Cu5Zr3HfSi6 [C2/m]
functional: ML-DFT (r2SCAN)
elastic constant C66: 102.7 GPa

ScNi2B [Cmcm]
functional: ML-DFT (r2SCAN)
elastic constant C66: 83.5 GPa

SnPtSe4 [C2/m]
functional: ML-r²SCAN+rVV10
elastic constant C66: 18.9 GPa

Ga3AuPd4Sr2 [P-4m2]
functional: ML-DFT (r2SCAN)
elastic constant C66: 14.9 GPa

Mg3TeO6 [P-1]
functional: ML-DFT (r2SCAN)
elastic constant C66: 74.3 GPa

Rh4Ga2LaBa2 [C2/m]
functional: ML-r²SCAN+rVV10
elastic constant C66: 21.1 GPa

Hf2RhGe2 [C2/m]
functional: ML-DFT (r2SCAN)
elastic constant C66: 85.3 GPa

Y5BO4 [I4/m]
functional: ML-DFT (r2SCAN)
elastic constant C66: 89.8 GPa

In4GeSb2Se [I-42m]
functional: ML-r²SCAN+rVV10 and r²SCAN
elastic constant C66: 29.6 GPa

HgLu2S4 [Pnma]
functional: ML-DFT (r2SCAN)
elastic constant C66: 26.7 GPa

Sr3C3Cl2 [Cmcm]
functional: ML-DFT (r2SCAN)
elastic constant C66: 19.1 GPa

sodium orthovanadate [C2/c]
functional: ML-DFT (r2SCAN)
elastic constant C66: 27.8 GPa